Predictions of a model fitted to DFT for known or invented materials (not calculations)

- rhombohedral PtNb₃(AsO₄)₆ [R3]: ML-r²SCAN shifted to the HSE06 gap onset of direct absorption at 10 per μm 3.58 eV
- Ca2Ni6Ir [R-3m]: ML-r²SCAN permittivity at 633 nm (ε2) 20.3
- hexagonal PtAlNbO₆ [P6₃mc]: ML-r²SCAN distance to the next conduction band 0.02 eV
- GdCrOSe2 [C2/m], at 300 K: ML-r²SCAN lattice thermal conductivity in 100 nm grains 4.09 W/(m K)